Rough figures, taken from calculations and perturbed at random.

Going by approximate r2SCAN (VASP, relaxed), the ΔSBH for electrons for Sn for Si in plane 4 (site 1, with 4 Si as neighbours) at a contact of amorphous Zr0.50Si0.50 on Si, sample 2 should be about -0.02 eV.
In the approximate r2SCAN (VASP, relaxed) description of a-Zr0.50Si0.50/Si contact sample 2 with interstitial P in the film (site 2, neighbors: 3 Zr, 3 Si), the ΔSBH for electrons is about -0.05 eV.
For a system consisting of the In-doped a-Pt0.50Si0.50/Si contact (sample 1, dopant on Si site 1 in plane 4, with 4 Si neighbors), the approximate r2SCAN (VASP, relaxed, k points: 6, spin orbit: False) ΔSBH for electrons is about -0.27 eV.
Going by approximate HSE06 + SOC, the ΔSBH for electrons for the Ga-doped a-Ni0.50Si0.50/Si contact (sample 4, dopant on Si site 3 in plane 3, with 4 Si neighbors) should be 0.55 eV.
